Estimates, from a fitted model

ML-estimated bulk modulus [GPa]:
LiH3(RhO3)2: 88
Cs2Te0.8S0.2I6: 12.7
Al2.01SiO4.43F1.41H0.59: 145
cubic Tl1.86Cd0.14Mn2O7 (Fd-3m, no. 227): 203
Ba0.64La0.36FeO2.833: 141
NaTl2ZnF5: 42.4
LiAlGe4O10: 101
TaAl2: 152
InBSb2: 69
NaV3Ni2O10: 82
Mn2Si4C3: 165
Mg0.96Pb0.04: 36.4
NdSmO3: 143
Lu0.49Zr0.51F3.4: 52
Ta2S0.8Se0.2: 157
hexagonal ZrMoCo (P6_3/mmc, no. 194): 176